{"compound": "P4/mmm MnAl(001) on R-3m RbNdS2(10-14)", "method": "ML-r2SCAN+rVV10 with HSE06 band edges", "remark": "this method failed a lab check; 4f levels left out", "n-type barrier height [eV]": 0.44}